| Compound | Symmetry | Functional | Result |
|---|---|---|---|
| KNaS3Zr | P2_1/m | ML-r2SCAN | ε∞ (r2SCAN) 4.80 |
| Be3Ge3Mn4O12S | P-43n | ML-r2SCAN+U and HSE06 | electronic part of the relative permittivity (εel) 3.10 |
| Ag2In2Se3Te | C2 | ML-r2SCAN and r2SCAN+rVV10 | electronic part of the relative permittivity (εel) 8.8 |
| SrZrO2S | P4mm | ML-r2SCAN | electronic part of the relative permittivity (εel) 4.38 |
| BaGaO6RbTe | F-43m | ML-r2SCAN | ε∞ (r2SCAN) 4.59 |
| GeK2S4Zn | I-4 | ML-r2SCAN | ε∞ (r2SCAN) 4.21 |
| In2MoS6 | P321 | ML-r2SCAN | electronic part of the relative permittivity (εel) 10.3 |
| GaMnS4Sc | Pnma | ML-r2SCAN | ε∞ (r2SCAN) 6.76 |
| La3N5ZnZr | P6_3mc | ML-r2SCAN | ε∞ (r2SCAN) 8.1 |
| Rb3Fe4SbSe6O25 | P-1 | ML-r2SCAN+U and HSE06 | electronic part of the relative permittivity (εel) 3.09 |
| H6HgO6Sr2 | P2_1/c | ML-r2SCAN | electronic part of the relative permittivity (εel) 3.17 |
| Y5ScN6 | C2/m | ML-HSE06 | electronic part of the relative permittivity (εel) 8.4 |